Surrogate-model predictions

| Crystal | Case | Functional | Binding energy of the complex for Li$_\text{Hf}^{+1}$ + Ta$_\text{Hf}^{+1}$ → (Li$_\text{Hf}$–Ta$_\text{Hf}$)$^{+2}$ (isolated defects minus complex) [eV] |
|---|---|---|---|
| m-hafnium dioxide | lithium-tantalum pair (Li$_\text{Hf}$–Ta$_\text{Hf}$) | ML-predicted HSE06 | -0.03 |